Properties predicted by machine learning for materials that may not exist (not first-principles results):

ML-DFT (r2SCAN) gives monoclinic Ba2AuTaO6(12-1) surface (P21/m) an ionization potential of 5.63 eV.